| Crystal | Space group | Case | Functional | Remark | Result |
|---|---|---|---|---|---|
| Zr₂₅Co₁₈B₄₉P₈ glass | - | - | ML-r2SCAN | a learned potential made the glass; the modulus is about 15% above a fully relaxed glass's | Young's modulus (Y) 207 GPa |
| (010) Bi₂NbS₂ surface | No. 15 | - | ML-r2SCAN+rVV10 | - | surface energy per unit area 0.4 J m-2 |
| amorphous Ge16Ga9Te64Se11 | - | - | ML-HSE06 | a learned potential made the glass | estimated electronic gap not counting tail states 1.3 eV |
| InCuNa₂O₄ | No. 82 | - | ML-r2SCAN+U | - | formation energy per atom -1.4 eV/atom |
| (010) CuFe₂LaO₄Br₂ surface | No. 66 | - | an ML model of the study of adsorption in HSE06+D4 (starting from r2SCAN's structures) | - | energy of adsorption of CO from the D4-corrected HSE06 hybrid functional -0.7 eV |
| 43SiO₂·16.3Y₂O₃·25.6MgO·15.1TiO₂ glass | - | - | ML-r2SCAN | a learned potential made the glass | formation energy E_f -3.2 eV/atom |
| SnCaO₃ | No. 62 | Ti_Sn center | ML-r2SCAN with HSE06 band edges | further charges may be stable | acceptor ionization energy (0/-) 4.3 eV |
| bilayer InSiS3 | - | - | ML-r2SCAN+rVV10 | this method failed a lab check | W_sep 0.24 J m-2 |
| TiN(100) contact to single-layer MoSi₂N₄ | - | - | ML-r2SCAN+rVV10 | - | unrelaxed W_sep 0.5 J m-2 |
| fcc Cu | - | isolated La solute atom | ML-r2SCAN | - | ΔH_sol (elemental solute reference) 2.3 eV |
| HoKP₄O₁₂ | No. 15 | - | ML-r2SCAN | - | formation energy per atom -2.7 eV/atom |
| (001) TcO₅As surface | No. 85 | - | ML-r2SCAN | - | ionisation energy 7.1 eV |
| Hg0.25Mg0.75Se/GaSb on InP(001) | - | - | ML-HSE06+SOC | this method failed a lab check | valence band offset Ev(Hg₀.₂₅Mg₀.₇₅Se) − Ev(GaSb) -2.0 eV |
| Ni2RhGa | I-4m2 | (112) surface | ML-r2SCAN | - | surface energy per unit area 1.8 J m-2 |
| Mg(0001)/N-ended Ta₂N(11−21) interface | - | - | ML-r2SCAN+rVV10 | this method failed a lab check | ideal work of separation 1.8 J m-2 |
| NdTlSe₂ | No. 166 | - | ML-r2SCAN+rVV10 | without LO-TO splitting | ω_max(Γ) 163 cm⁻¹ |